Ca2Nd2O5 in P212121 / ML-DFT-r2SCAN / electron polaron binding: 219 meV
AgBi5Te4O4 in C2/m / ML-DFT-HSE06 / predicted least direct gap with spin-orbit coupling: 0.50 eV
C₁₀H₁₁BrN₄ in P1̄ / ML-DFT-HSE06 / predicted least direct gap with spin-orbit coupling: 3.96 eV
CaMg₇Al₅ in Imm2 / ML-DFT-r2SCAN / elastic constant (C66): 29.7 GPa
NaHo2Te3 in P3m1 / ML-DFT-r2SCAN / colour CIELAB (L*): 54.1
Na2Ga3Sb3 in Pnma / ML-r²SCAN+rVV10 shifted to the HSE06 gap / predicted onset above band gap: 0.334 eV
TlAsO3 in C2/c, at 300 K / ML-DFT-r2SCAN / four phonon percent of heat carrying phonons scattering: 24.0
NbV3O10 in P4 / ML-r²SCAN+U / predicted least direct gap: 1.86 eV